Calculated results with some random noise added

Within approximate HSE06, Mg on Hf's site next to Si on Hf's site in monoclinic HfO2 (P21/c) (remark: some electrons of Mg_Hf–Si_Hf(-3) may be the host's own; some electrons of Mg_Hf–Si_Hf(-4) may be the host's own; Mg_Hf–Si_Hf(-4) may not be converged) is found to have a transition level (-3/-4) below E_c of 0.15 eV.
F on O's site next to a vacancy of O in monoclinic ZrO2 (P21/c) was studied in approximate HSE06, where its E_bind ((F_{O}–v_{O}) (q = 0) from F_{O} (q = +1) + v_{O} (q = -1), positive if bound) equals 0.33 eV.
Within approximate HSE06, the N_{O}-N_{O} associate in α-quartz silica (remark: the host may rearrange around N_O–N_O(0); N_O–N_O(0) may not be converged) is found to have an E_bind (neutral pair from neutral constituents, positive if bound) of 1.31 eV.
Within approximate HSE06, Zr on Al's site next to Zr on Al's site in wurtzite AlN (P63mc) is found to have an E_bind ((Zr_{Al}–Zr_{Al}) (q = +2) from Zr_{Al} (q = +1) + Zr_{Al} (q = +1), positive if bound) of -0.78 eV.
Mn_{Ga} in wurtzite gallium nitride was studied in approximate HSE06, where its double donor level (+2/+1) above E_v equals 0.19 eV.
Within approximate HSE06, the C_{i}-O_{i} associate in 4H-silicon carbide (P63mc) is found to have an acceptor level (0/-1) above E_v of 3.01 eV.
W migration by the interstitial mechanism in Si (Fd-3m) (diamond-cubic, charge +1, unpaired electrons: 1) was studied in approximate r2SCAN (remark: If the spin changes on the way, to 3 unpaired electrons, the barrier in r2SCAN could be as low as 2.05 eV; If the spin changes on the way, to 3 unpaired electrons, the barrier in HSE06 could be as low as 1.92 eV), where its energy barrier for three-dimensional migration equals 2.56 eV.
Within approximate HSE06, the C_{Al}-v_{Al} associate in α-aluminum oxide is found to have a triple donor level (+3/+2) above E_v of 0.51 eV.
La on Hf's site next to P on Si's site in HfSiO4 (I41/amd) was studied in approximate HSE06, where its E_bind ((La_{Hf}–P_{Si}) (q = +1) from La_{Hf} (q = 0) + P_{Si} (q = +1), positive if bound) equals 0.14 eV.
Within approximate HSE06, O on C's site next to S on C's site in C (Fd-3m) (remark: O_C–S_C(0) has rearranged away from the named sites) is found to have an E_bind (neutral pair from neutral constituents, positive if bound) of 6.2 eV.
The Be_{B}-C_{B} associate in hexagonal boron nitride was studied in approximate HSE06, where its E_bind ((Be_{B}–C_{B}) (q = -1) from Be_{B} (q = -1) + C_{B} (q = 0), positive if bound) equals 0.34 eV.
In migration by the vacancy mechanism in Nb (Im-3m) (bcc, on Nb's site, paired with a vacancy of Nb) was studied in approximate r2SCAN, where its energy barrier for three-dimensional migration equals 0.87 eV.
Within approximate HSE06, the Ca_{Ga}-Sn_{Ga} associate in monoclinic gallium(III) oxide is found to have a donor level (+1/0) above E_v of 0.21 eV.
The Si_{Hf}-O_{i} associate in ordered Hf0.5Zr0.5O2 (Pc) (alloy in an ordered configuration) was studied in approximate HSE06, where its E_bind ((Si_{Hf}–O_{i}) (q = 0) from Si_{Hf} (q = 0) + O_{i} (q = 0), positive if bound) equals 0.53 eV.
Within approximate HSE06, Zr on Sc's site next to a vacancy of Sc in cubic Sc2O3 (Ia-3) (remark: at or just beyond a band edge in HSE06) is found to have a transition level (-2/-4) above E_v of 5.61 eV.
Diffusion of interstitial zinc in zirconium silicate (ZrSiO4) (I41/amd) (zircon-type, charge state +2) was studied in approximate r2SCAN, where its migration energy along [0 0 1] equals 0.08 eV.